# A fitted model's guesses for possibly hypothetical materials (not calculations)

[ML-r2SCAN+rVV10 with HSE06 band edges] film of ScAl3(110) on Zn3P2(100), coincidence cell 2 (remark: this method failed a lab check): barrier height Φ_Bn = 0.84 eV
[ML-r2SCAN with hybrid band edges] amorphous Ga0.8Nb0.2O1.7 on GaN (remark: a learned potential made the glass; this method failed a lab check): CBO (Ga0.8Nb0.2O1.7 minus GaN) = 1.00 eV
[ML-r2SCAN with HSE06's shift] amorphous Si0.63Al0.37O1.682N0.089 (remark: a learned potential made the glass; this method failed a lab check): estimated Tauc optical gap = 6.27 eV
[ML-r2SCAN] Be3 Ca3 Ge7 Zr5 in No. 136: estimated energy gap = 0.00 eV
[ML-r2SCAN] La1 V5 in No. 65: enthalpy of formation = 0.18 eV/atom
[ML-r2SCAN] Nb3 Rh1 Ta4 in No. 123: intraband plasma frequency = 5.81 eV
[ML-r2SCAN+rVV10] Bi1 F15 O1 Ru1 V2 in No. 62, (100)-oriented surface: valence band maximum below the vacuum level = 8.52 eV
[ML-r2SCAN] amorphous Ti55Mo25N20 (remark: a learned potential made the glass): mass density (ρ) = 6.25 g/cc